Estimates, from a fitted model

# ML-estimated band gap [electron volts]
tellurium monoxide: 2.2
I₀.₅₅₆₁Br₀.₁₁₃₉S₂: 2.1
Cs1 O6 Te1 V1 (#14): 2.3
Cu0.25Ag0.75InSnSe4: 1.1
Cd₀.₄₆Mg₀.₅₄Te: 2.4
As1 Li1 Rb1 Se3: 1.8
Ba₁.₉₂Ce₀.₀₄Nd₀.₀₃₄La₀.₀₀₆MgGe₂O₇: 5.2
Bi3 In4 Se7: 0.62
Ba0.98Ir0.02Nb2O6: 3.3
Li4.8Cr0.2TeO6: 3.0
SrAl₃.₈In₀.₂O₇ (#15): 5.9
In1 O3 Yb1: 3.6
Cd1 In2 S2 Se2: 1.9
Ba1 Si1 Sr1 Te4: 1.7
Ca₀.₄Ba₀.₆Cd₂P₂: 1.4
Al3 Dy1 S6: 2.9
Pb₀.₆₇La₀.₂₂Pd₀.₅₃Ti₀.₄₇O₃: 1.3
Lu₀.₉₄Tb₀.₀₆VO₄: 3.7
CoNb₁.₉₆Ta₀.₀₄O₆: 2.5
Bi₃.₄La₀.₆Ti₃O₁₂: 3.6
O8 Sn1 Zr3: 5.0
Cu₁.₈₅Zn₀.₆₆Cd₀.₁₃₂Hg₀.₃₀₈SnS₄.₁: 1.2
Ni₀.₉₉Zr₀.₀₁P₂: 0.61
Ge₀.₅TePb₀.₅: 0.49